Calculated results with some random noise added

monoclinic hafnium(IV) oxide [P2_1/c], strontium–lithium defect pair (Sr_Hf–Li_i); approximate HSE06 (remark: the host may rearrange around Sr_Hf–Li_i(+2); a lower state of Sr_Hf–Li_i(+2) may be missing; the host may rearrange around Sr_Hf–Li_i(+1)); transition level above valence band (+2/+1) 0.46 eV
β-trisilicon tetranitride [P6_3/m], carbon–vacancy defect pair (C_Si–V_N); approximate HSE06 (remark: C_Si–v_N can rearrange into a lower defect); transition level above valence band (-1/-2) 2.93 eV
orthorhombic Si2N2O (disilicon dinitride oxide) [Cmc2_1], fluorine–oxygen defect pair (F_O–O_N); approximate HSE06; binding energy (positive if they attract) (F_O(+1) + O_N(+1) → F_O–O_N(+2)) -0.74 eV
tetragonal ordered In0.5Ga0.5As [P-4m2], migration of the lithium interstitial, ordered zinc-blende, charge state +1; approximate HSE06; migration barrier (within the (0 0 1) plane) 0.51 eV
cubic BN (boron nitride) [F-43m], migration of the gold interstitial, zinc-blende, charge state +1; approximate r2SCAN; migration barrier (in all three dimensions) 3.76 eV
alpha-aluminum(III) oxide [R-3c], lanthanum–yttrium defect pair (La_Al–Y_Al); approximate HSE06 (remark: some electrons of La_Al–Y_Al(-2) may be the host's own); binding energy (positive if they attract) (La_Al(0) + Y_Al(0) + 2 e⁻ → La_Al–Y_Al(-2)) 0.34 eV
ZnTe (zinc telluride), chlorine–vacancy defect pair (Cl_Te–V_Te); approximate HSE06 (remark: the host may rearrange around Cl_Te–v_Te(+1)); transition level above valence band (+3/+1) 0.39 eV
4H-carborundum [P6_3mc], pair made of a vanadium dopant on a silicon site and a carbon interstitial; approximate HSE06 (remark: at or just beyond a band edge in HSE06); transition level above valence band (-1/-2) 3.8 eV
wurtzite AlN [P63mc], Hf on Al's site next to Mg on Al's site; approximate HSE06; binding energy (positive if they attract) (Hf_Al(+1) + Mg_Al(0) → Hf_Al–Mg_Al(+1)) -0.07 eV
bixbyite In2O3 [Ia-3], N on O's site next to interstitial F; approximate HSE06 (remark: N_O–F_i can rearrange into a lower defect; F_i can rearrange into a lower defect); binding energy (positive if they attract) (N_O(0) + F_i(-1) → N_O–F_i(-1)) 0.13 eV
Si (elemental silicon), gallium–iron defect pair (Ga_Si–Fe_i); approximate HSE06; binding energy (positive if they attract) (Ga_Si(-1) + Fe_i(+1) + h⁺ → Ga_Si–Fe_i(+1)) 0.36 eV
GaN (gallium mononitride), indium–manganese defect pair (In_Ga–Mn_Ga); approximate HSE06; binding energy (positive if they attract) (In_Ga(0) + Mn_Ga(+2) → In_Ga–Mn_Ga(+2)) 0 eV